Estimated by a model fitted to DFT

ML-predicted r2SCAN+rVV10 predicts that α-Al(110) on a hexagonal manganese antimonide (101̄1) substrate has a separation work of 1.95 J/m2. ML-predicted r2SCAN+rVV10 gives cubic tetrairon nitride (100) on a cubic lanthanum tristannide (100) substrate a separation work of 3.08 J/m2. ML-predicted r2SCAN+rVV10 gives rhombohedral KPrO₂(101̄4) on an orthorhombic gadolinium aluminate (100) substrate a separation work of 1.03 J/m2. ML-predicted r2SCAN+rVV10 predicts that I41/amd YSi2(101) on Pmn21 Cu2CdSiS4(010) (remark: this method failed a lab check: work of separation) has a separation work of 0.98 J/m2. ML-predicted r2SCAN+rVV10 gives α-Ti₃AlC₂(0001) on a cubic Nb₃Pt(100) substrate a separation work of 4.64 J/m2. ML-predicted r2SCAN+rVV10 predicts that tetragonal Y₂BiO₂(103) on an emplectite BiCuS₂(001) substrate (remark: this method failed a lab check: work of separation) has a separation work of 0.89 J/m2. ML-predicted r2SCAN+rVV10 gives Cmcm LaRh(001) on P63/mmc CaIn2P2(0001) (remark: this method failed a lab check: work of separation) a separation work of 2.21 J/m2. ML-predicted r2SCAN+rVV10 predicts that hexagonal palladium monotelluride (0001) on a hexagonal hafnium(0001) substrate has a separation work of 3.29 J/m2. ML-predicted r2SCAN+rVV10 predicts that tantalum nitride (112̄0) (P6̄2m) on a tetragonal PaAs₂(001) substrate has a separation work of 1.38 J/m2. ML-predicted r2SCAN+rVV10 predicts that cubic Laves phase YPt₂(111) on a CsCl-type NdCd(100) substrate has a separation work of 3.48 J/m2. ML-predicted r2SCAN+rVV10 predicts that P4/nmm PaAs2(001) on P-62m TaN(11-20) has a separation work of 1.23 J/m2. ML-predicted r2SCAN+rVV10 predicts that orthorhombic Pd₃S(111) on a fluorite-type dysprosium dihydride (111) substrate has a separation work of 2.6 J/m2.